Note: every value here is a machine-learned estimate of the named method's result; none was calculated or measured. Some random noise has been added.

The surrogate HSE06 number for the pair binding energy (energy of the isolated neutral defects minus that of the neutral pair) of a single Au atom replacing B as a nearest neighbour of the V_B defect in bulk hexagonal BN is about 5.05 eV.
If surrogate r2SCAN+rVV10 is used for a layer of Pt(001) on a substrate of TiO2(100) (rutile structure) with 8.6e14 F atoms per square centimetre sandwiched between them (remark: this method failed a lab check: a work of adhesion's change between two substrates), the resulting interfacial work of separation (both surfaces relaxed, impurity retained by the one that binds it more strongly) is 1.17 J/m2.
Applied to Be occupying one Si site at an interface site in the alpha-FeSi2 (tetragonal)/Si(001) stack (remark: an idealized interface), surrogate r2SCAN gives the bulk-to-interface transfer energy (dopant energy at the best interface site minus that in the semiconductor) as -2.37 eV.
If you need the segregation energy per dopant atom for Sb at a site normally held by Si at the interface of Er3Si5 on Si(110) (remark: an idealized interface), surrogate r2SCAN gives -1.52 eV.
We report the surrogate HSE06 neutral binding energy (referenced to the two isolated neutral defects, positive if pairing is favoured) for one Ni atom in an interstitial position and N at an interstitial site in adjacent positions in the SiGe, ordered as zinc blende (the real alloy is random) lattice as 1.8 eV.
Property: bulk-to-interface transfer energy (dopant energy at the best interface site minus that in the semiconductor); system: a substitutional N atom at the junction of Ru (hcp) and SiGe(110) (remark: an idealized interface); surrogate r2SCAN value: -1.89 eV.
Note that the surrogate HSE06 binding energy (cost of moving the two defects far apart, all species neutral) for the nearest-neighbour pair of Au at a site normally held by Ge and Bi at a site normally held by Ge in Ge (Fd-3m) is 1.4 eV.
Method: surrogate HSE06; property: pair binding energy (neutral charge states, negative if unbound); structure: the 1NN complex of substitutional Li on the Zn site with the Sn-on-In substitution in InGaZnO4 (P2/m); value: 2.75 eV.
Method: surrogate r2SCAN; property: energy of segregation (dopant at the optimal interface site minus dopant in the semiconductor); structure: Sb substituting for Si at the interface between CuAl and SiGe(110) (remark: an idealized interface); value: -1.3 eV.
The solute segregation energy (energy with the dopant at its preferred interface site less that with it in the semiconductor) obtained with surrogate r2SCAN for Al at a site normally held by Si placed at the Bi-on-Si(001) interface (remark: an idealized interface) is -1.4 eV.
Q: What is the surrogate r2SCAN interfacial dopant segregation energy for an interstitial Al atom in the interfacial region of amorphous Al2O3/Si(001) (remark: an idealized interface; a learned potential made the glass)? A: -1.69 eV.
Checked the surrogate r2SCAN relaxed adhesion energy (work per area to split the interface, minimized over which surface keeps the impurity) for Sb(0001) bonded to CuAl2-type W2B(101) with F at 1.33 monolayer coverage in between (remark: not checked against measurements) and got 0.14 J/m².
Note on the Cu(001)/VN(110) (rock salt structure) stack with 4.9e14 atoms/cm² of N between the layers (remark: not checked against measurements): impurity-modified work of separation with surrogate r2SCAN is 1.51 J/m2.
Turning to the Ni(111)-on-KTaO3(110) (cubic perovskite structure) interface carrying an amount of H equivalent to 0.17 ML (remark: this method failed a lab check: a work of adhesion's change between two substrates), the surrogate r2SCAN+rVV10 separation energy per unit area (after relaxation, impurity kept on the side that minimizes the energy) amounts to 1.08 J/m².
Modelling cubic BN with Br on the N sublattice sitting right next to the Y_B substitutional defect with surrogate HSE06, one finds that the binding energy (drop in energy from two distant neutral defects to one neutral pair) is 0.1 eV.
We report the surrogate r2SCAN interfacial segregation energy for an interface between Rh2Sn and Si(111) containing Te occupying one Si site (remark: an idealized interface) as -1.58 eV.
